ML estimates (not first-principles results):

With ML-DFT-r2SCAN, we obtain for Hf2CuP in P21/m a volume-normalised absorption cross-section of a small spherical particle in water over 700–1350 nm of 7.47 μm²/μm³.